Y3Al5O12 [Ia-3d], neutral O vacancy, O-rich by ML-DFT-r2SCAN → E$_{form}$ 7.0 eV
K$_{2}$NaInP$_{2}$ [Ibam], $\mathrm{V_{In}}^{0}$ center, μ_In at the In-rich limit by ML-DFT-r2SCAN → E$_{form}$ 3.3 eV
HfZr2Au2N2 [R-3m], neutral N vacancy, N-rich by ML-DFT-r2SCAN → E$_{form}$ 4.0 eV
ZrCoMo [Cc], $\mathrm{V_{Mo}}^{0}$ center, μ_Mo at the Mo-rich limit by ML-DFT-r2SCAN → E$_{form}$ 2.5 eV
Ca2LaGeN [P4/mmm], neutral N vacancy, N-rich by ML-DFT-r2SCAN → E$_{form}$ 3.3 eV
Zn$_{2}$MnGe [Fm$\bar{3}$m], $\mathrm{V_{Ge}}^{0}$ center, μ_Ge at the Ge-rich limit by ML-DFT-r2SCAN → E$_{form}$ -0.2 eV
La$_{3}$Cr$_{3}$ReGe$_{4}$ [Pbam], $\mathrm{V_{Cr}}^{0}$ center, μ_Cr at the Cr-rich limit by ML-DFT-r2SCAN → E$_{form}$ 0.8 eV
MgGeO3 [R-3], neutral O vacancy, O-rich by ML-DFT-r2SCAN → E$_{form}$ 5.4 eV
LuTa$_{31}$C$_{31}$H [C2/m], $\mathrm{V_{H}}^{0}$ center, μ_H at the H-rich limit by ML-DFT-r2SCAN → E$_{form}$ 0.4 eV
Mn2Ta3N5 [I4/mcm], neutral N vacancy, N-rich by ML-DFT-r2SCAN → E$_{form}$ 1.3 eV
NaPb2HoO6 [Pmc21], neutral O vacancy, O-rich by ML-DFT-HSE06 → E$_{form}$ 1.7 eV
C4H6O6 [P21], neutral H vacancy, H-rich by ML-DFT-r2SCAN → E$_{form}$ 2.2 eV